# Values estimated by a neural network for real and hypothetical materials

ML-r²SCAN+rVV10 run on amorphous Al67Ca17Si16 oxide (remark: a learned potential made the glass) finished: density = 2.91 g/cm^3
ML-r²SCAN+rVV10 with HSE06 band edges run on KMgF₃ (110) (Pm3̄m)/InP (100) (F4̄3m) heterojunction finished: valence band lineup (KMgF₃ measured from InP) = -5.82 eV
an ML model of a dielectric-dependent hybrid + spin-orbit coupling run on PbSn₀.₇₅Hf₀.₂₅O₃/KSb₀.₅Nb₀.₅O₃ interface on a (001) NaNb₀.₇₅Sb₀.₂₅O₃ substrate (remark: this method failed a lab check) finished: conduction band lineup (KNb₀.₅Sb₀.₅O₃ measured from PbHf₀.₂₅Sn₀.₇₅O₃) = 0.47 eV
an ML model of a dielectric-dependent hybrid + spin-orbit coupling run on β-Ga₀.₇₅Al₁.₂₅O₃/β-Ga₁.₅Al₀.₅O₃ interface on a (001) β-Ga₂O₃ substrate (remark: this method failed a lab check) finished: valence band lineup (β-Al₁.₂₅Ga₀.₇₅O₃ measured from β-Al₀.₅Ga₁.₅O₃) = -0.20 eV
ML-r²SCAN+rVV10 run on monolayer α-In2Se3 (octahedral In down) on 1T-TaSe2 finished: work of adhesion W_adh for rigid separation = 0.26 J/m²
ML-HSE run on Ca7TeBr12 (R-3) finished: estimated E_gap = 4.89 eV
ML-HSE run on Tl3Co2Br8 (P-1) finished: estimated E_gap = 0.00 eV
ML-r²SCAN, quasi-harmonic to first order run on LaSc₂Y₂ (C2/c, No. 15) finished: average linear CTE at 300 K (r2SCAN) = 10.3 ×10⁻⁶ K⁻¹
ML-r²SCAN+rVV10 run on Cmc21 K2Se3(110) on P21/m MoTe2(001) (remark: this method failed a lab check) finished: work of separation W_sep = 0.23 J/m²
ML-HSE06 + spin-orbit coupling run on Zn₀.₇₅Mg₀.₂₅O/Mg₀.₂₅Cd₀.₁₂₅Zn₀.₆₂₅O interface on a (101̄0) ZnO substrate (remark: this method failed a lab check) finished: valence band lineup (Mg₀.₂₅Zn₀.₇₅O measured from Mg₀.₂₅Cd₀.₁₂₅Zn₀.₆₂₅O) = 0.00 eV
ML-r²SCAN+rVV10 run on amorphous Sn68Sb15Hf12Ga5 oxide (remark: a learned potential made the glass) finished: modulus of elasticity = 127 GPa
ML-G0W0 with spin-orbit coupling run on IrSmSe₃ (Pnma, No. 62) (remark: 4f levels left out) finished: estimated E_gap = 0.98 eV
ML-r²SCAN+rVV10 with HSE06 band edges run on Ta₂Te₃ (201̄) (C2/m)/BeO (112̄0) (P6₃mc) (remark: this method failed a lab check) finished: Schottky barrier Φn = 5.55 eV
ML-r²SCAN run on Fe₂Ca₃Si₃O₁₂ garnet, neutral Fe vacancy, in the iron-rich limit finished: formation enthalpy = 8.95 eV
ML-HSE06+D3 run on NaAtF₆ (R3̄, No. 148) finished: estimated E_gap = 5.41 eV
ML-r²SCAN run on NiMg₄Ba₇O₁₂(011̄5) slab (P3m1, No. 156) finished: surface energy per unit area = 0.70 J/m²
ML-r²SCAN+rVV10 run on Al₂Sr₂Se₅ (Pbca, No. 61) finished: Tr(κL)/3 of the isotopically pure material at 300 K (BTE, r2SCAN functional) = 1.07 W/(m K)
ML-r²SCAN run on Be2SnGeSb2P2 (P2221), (100) surface finished: surface energy per unit area = 0.80 J/m²
ML-GGA-PBEsol run on Al₆CaZn₃O₁₃ (R3m, No. 160) finished: estimated E_gap = 3.26 eV
ML-r²SCAN run on Cd₂ZnTi₃Y₆O₁₈ (Pm, No. 6) finished: mh = 3.5 m₀
ML-r²SCAN+rVV10, from the Fermi surface run on CoHf₃ (I4̄2m, No. 121) finished: direction-averaged plasma frequency = 1.67 eV
ML-r²SCAN run on FeAs2S4 (Pnma), (201) surface, from the bulk band edges finished: IP = 5.06 eV
ML-r²SCAN run on V5Mn4Fe (P4/mmm) finished: Drude plasma energy ħΩ_p = 4.01 eV
ML-r²SCAN+rVV10 run on Pd₃Se₄Cl bilayer (remark: this method failed a lab check) finished: ideal work of separation = 0.438 J/m²
ML-HSE06 + spin-orbit coupling run on MgSe/In0.4375Al0.1875Ga0.375As on In0.375Al0.625As(001) (remark: this method failed a lab check) finished: conduction band lineup (In₀.₄₃₇₅Al₀.₁₈₇₅Ga₀.₃₇₅As measured from MgSe) = -0.73 eV
ML-r²SCAN+rVV10 with HSE06 band edges run on SnSrK₂Te₄ (P2₁2₁2, No. 18), Fe substituting for Sr (remark: further charges may be stable) finished: transition level ε(0/-1) measured from the VBM = 1.47 eV
ML-r²SCAN run on C₁₆H₁₇NO₃S (P1̄, No. 2) finished: me* = 8.2 m₀
ML-r²SCAN with HSE06 band edges run on ZrNi2Si2 on AlSb(001) (remark: this method failed a lab check) finished: Schottky barrier Φn = 1.06 eV
ML-r²SCAN run on GaIr₂CaSi (P4/nmm, No. 129) finished: estimated E_gap = 0.00 eV
ML-r²SCAN+rVV10 run on amorphous La67Ta33 oxide (remark: a learned potential made the glass) finished: density = 6.98 g/cm^3
ML-r²SCAN+rVV10 run on amorphous Si90Al10 oxynitride with 32% N (remark: a learned potential made the glass) finished: density = 2.61 g/cm^3
ML-r²SCAN+rVV10 run on I4/mmm NbPd3(112) on P63/mmc Ti(0001) (remark: this method failed a lab check) finished: work of separation W_sep = 4.84 J/m²